Estimated by a model fitted to DFT

Crystal, Theory, Remark, Ideal work of separation [J/m²]
Ni2Ge (100) deposited on cubic PbTiO3 (110), ML-estimated r2SCAN+rVV10, this method failed a lab check: work of separation, 1.28
Fddd TiSi2(001) on Pnnm In4Se3(010), ML-estimated r2SCAN+rVV10, this method failed a lab check: work of separation, 0.67
Ir3Si4 (100) deposited on Y2Ge2O7 (100), ML-estimated r2SCAN+rVV10, this method failed a lab check: work of separation, 1.94
Re (10-10) deposited on TiO2 (112) (I41/amd), ML-estimated r2SCAN+rVV10, this method failed a lab check: work of separation, 1.61
rhombohedral LaAlO3 (10-14) deposited on ScPdSb (110), ML-estimated r2SCAN+rVV10, -, 1.4
Co2MnGe (100) deposited on cubic TaN (100), ML-estimated r2SCAN+rVV10, -, 3.37
NbB (010) deposited on TeO3 (01-12), ML-estimated r2SCAN+rVV10, this method failed a lab check: work of separation, 7.12
Hf (10-10) deposited on TlF (001), ML-estimated r2SCAN+rVV10, this method failed a lab check: work of separation, 2.3
Cu(001) on TaN(11−20) (ε-TaN structure), ML-estimated r2SCAN+rVV10, "this method has passed no lab check, and failed one on pairs that react", 2.12
ScAl3 (111) deposited on Ca2SnO4 (010), ML-estimated r2SCAN+rVV10, this method failed a lab check: work of separation, 2.87
Rb2PtCl6 (111) deposited on InSe (0001) (P63/mmc), ML-estimated r2SCAN+rVV10, -, 0.23
FePt (001) deposited on LaRh (010), ML-estimated r2SCAN+rVV10, -, 2.72
SrMoO4 (112) deposited on YTaO4 (010), ML-estimated r2SCAN+rVV10, -, 1.08
Ti2InN (10-10) deposited on HoRh (100), ML-estimated r2SCAN+rVV10, -, 2.86
Fm-3m Co(100) on Pna21 ZnCl2(010), ML-estimated r2SCAN+rVV10, this method failed a lab check: work of separation, 1.05
WSi2 (110) deposited on tetragonal YSi2 (103), ML-estimated r2SCAN+rVV10, -, 2.41
Os (0001)/rutile-structured MgF2 (110), ML-estimated r2SCAN+rVV10, this method failed a lab check: a work of adhesion's change between two substrates, 0.71
P6/mmm SrAg5(0001) on P2/c GdTaO4(001), ML-estimated r2SCAN+rVV10, this method failed a lab check: work of separation, 1.25
Ti5Si3 (0001) deposited on RbLaO2 (0001), ML-estimated r2SCAN+rVV10, this method failed a lab check: work of separation, 1.15
HfTe3 (001) deposited on Ta2AlC (0001), ML-estimated r2SCAN+rVV10, -, 2.14
CdZnTe2 (100) [zincblende (110)] deposited on Ge (110), ML-estimated r2SCAN+rVV10, -, 0.97
VB (010) deposited on ErMg (110), ML-estimated r2SCAN+rVV10, -, 3.5
Zr (0001)/α-MoB-structured WB (112), ML-estimated r2SCAN+rVV10, "this method has passed no lab check, and failed one on pairs that react", 4.57
NdTe (100) deposited on cubic GaN (100), ML-estimated r2SCAN+rVV10, this method failed a lab check: work of separation, 2.75
CuAu (110) deposited on SrCaSi (001), ML-estimated r2SCAN+rVV10, this method failed a lab check: work of separation, 2.03
Mo2N (001) deposited on Sc2O2S (0001), ML-estimated r2SCAN+rVV10, this method failed a lab check: work of separation, 1.9
C2/c BiVO4(110) on C2/c LaNbO4(110), ML-estimated r2SCAN+rVV10, -, 1.38
Zr2InN (0001) deposited on hexagonal La (0001), ML-estimated r2SCAN+rVV10, -, 2.46
P-3m1 SrMg2Bi2(0001) on Fm-3m SrF2(111), ML-estimated r2SCAN+rVV10, -, 0.61
Zr2InN (0001) deposited on MgAg (100), ML-estimated r2SCAN+rVV10, -, 2.66
PrCd (100) deposited on HoS (100), ML-estimated r2SCAN+rVV10, -, 1.68
Mo (110)/rhenium diboride-structured ReB2 (10−10), ML-estimated r2SCAN+rVV10, "this method has passed no lab check, and failed one on pairs that react", 5.61